The (0001) facet of Hf<sub>4</sub>AlAu<sub>3</sub> (space group P6<sub>3</sub>/mmc, #194) was studied in ML-RPBE, where its adsorption energy of H by RPBE equals -0.71 eV.
Within an ML model of the study of adsorption in HSE06 (starting from r2SCAN's structures), the (001) facet of PrSi<sub>2</sub>S<sub>2</sub> (space group P4/mbm, #127) is found to have an adsorption energy of O by HSE06 of 0.07 eV.
The (11-1) surface of SrAg3Sn (space group Cm) was studied in ML-RPBE, where its adsorption energy of COOH by RPBE equals -0.80 eV.
The (11-1) facet of NiTi<sub>3</sub>Te<sub>6</sub> (space group P2/m, #10) was studied in ML-RPBE, where its adsorption energy of H by RPBE equals 0.40 eV.
The (0001) surface of MgSbB4 (space group P6/mmm) was studied in ML-RPBE, where its adsorption energy of H by RPBE equals -0.29 eV.
The (101) surface of Er2Ag4Ge9Rh4 (space group P4/mmm) was studied in an ML model of the study of adsorption in HSE06 (starting from r2SCAN+rVV10's structures), where its adsorption energy of CO by HSE06 equals -1.35 eV.
The (10-10) facet of CoO (cobaltous oxide) (space group P6<sub>3</sub>/mmc, #194) was studied in ML-DFT (r2SCAN), where its adsorption energy of H by r2SCAN equals 0.09 eV.
Within an ML model of the study of adsorption in HSE06 (starting from r2SCAN's structures), the (10-10) facet of LaScAl<sub>3</sub>Ga<sub>3</sub>As<sub>8</sub> (space group P-62m, #189) is found to have an adsorption energy of N by HSE06 of 0.54 eV.
Within ML-RPBE, the (101) surface of PrCoIn (space group Pnma) is found to have an adsorption energy of O by RPBE of -1.42 eV.
The (001) surface of ScV3 (space group P4/nmm) was studied in an ML model of the study of adsorption in HSE06 (starting from r2SCAN's structures), where its adsorption energy of S by HSE06 equals -3.58 eV.
Within ML-DFT (r2SCAN), the (131) facet of HfVB<sub>3</sub> (space group Cmcm, #63) is found to have an adsorption energy of H by r2SCAN of -1.06 eV.
The (100) facet of MgHgSi<sub>2</sub>P<sub>4</sub> (space group I-4, #82) was studied in ML-RPBE, where its adsorption energy of O by RPBE equals -0.98 eV.
Within ML-RPBE, the (021) facet of Zn<sub>5</sub>O<sub>4</sub>S (space group Pnma, #62) is found to have an adsorption energy of S by RPBE of 0.84 eV.
Within ML-DFT (r2SCAN), the (100) facet of Tm<sub>6</sub>Pt<sub>2</sub>Tl (space group Immm, #71) is found to have an adsorption energy of NH3 by r2SCAN of -1.19 eV.
The (001) surface of Ir2TiGa (space group I4/mmm) was studied in an ML model of the study of adsorption in HSE06+D4 (starting from r2SCAN's structures), where its adsorption energy of CO by HSE06+D4 equals -1.85 eV.
Within an ML model of the study of adsorption in HSE06 (starting from r2SCAN's structures), the (211) facet of Zr<sub>2</sub>NiPd<sub>2</sub> (space group P4/mbm, #127) is found to have an adsorption energy of OH by HSE06 of -1.90 eV.